formula & functional & remark & unrelaxed W_sep [J m-2] \\
\hline
crystalline NbMg/a-ZrO₂, with 2 interfacial O atoms per nm² & ML-DFT-r2SCAN & a learned potential made the glass & 3.38 \\
crystalline Zr3TiN4 on amorphous HfO2 & ML-DFT-r2SCAN & a learned potential made the glass & 2.15 \\
crystalline MoNbN₂/a-Al₂O₃ & ML-DFT-r2SCAN & a learned potential made the glass & 1.61 \\
In₃Ti/a-HfO₂, with 2 interfacial O atoms per nm² & ML-DFT-r2SCAN & a learned potential made the glass & 2.01 \\
InRu/a-Al₂O₃ & ML-DFT-r2SCAN & a learned potential made the glass & 0.48 \\
crystalline Nb₃Hf/a-ZrO₂ & ML-DFT-r2SCAN & a learned potential made the glass & 3.61 \\
crystalline YBaN₂/a-HfO₂, with 4.5 interfacial O atoms per nm² & ML-DFT-r2SCAN & a learned potential made the glass & 3.18 \\
AlNb on amorphous Al2O3 with 4.5 O/nm² between them & ML-DFT-r2SCAN & a learned potential made the glass & 2.31 \\
La3Hf on amorphous ZrO2 & ML-DFT-r2SCAN & a learned potential made the glass & 3.84 \\
crystalline HfTiN₂/a-ZrO₂ & ML-DFT-r2SCAN & a learned potential made the glass & 2.58 \\
AlBe/a-SiO₂ & ML-DFT-r2SCAN & a learned potential made the glass & 1.14 \\
largely disordered Ca3Cr on amorphous Al2O3 & ML-DFT-r2SCAN & a learned potential made the glass & 3.47 \\